# Estimates from a network trained on simulations

ML-r²SCAN run on Mg3ZrBi2TeO7 (Pbcm, orthorhombic) finished: hole mass = 0.7 m_e
ML-r²SCAN+rVV10 run on Cs4CuAuClF (P21, monoclinic) finished: hole mass = 2.4 m_e
ML-r²SCAN+rVV10 run on distrontium silicide (Sr2Si) (Fm-3m, cubic) finished: hole mass = 1.9 m_e
ML-r²SCAN run on CdAl4P4Se (R3m) finished: hole mass = 0.8 m_e
ML-r²SCAN run on cesium hexafluoroscandate (Cs3ScF6) (P21/c, monoclinic) finished: hole mass = 22 m_e
ML-r²SCAN run on TlHg3F7 (C2/m, monoclinic) finished: hole mass = 2.9 m_e
ML-r²SCAN+rVV10 run on C5H12BaCl2O11P2 (C2/m) finished: hole mass = 10 m_e
ML-r²SCAN, averaged at 300 K, over all directions run on AgAlSnS4 (I-4, tetragonal) finished: mean hole mass = 2.2 mₑ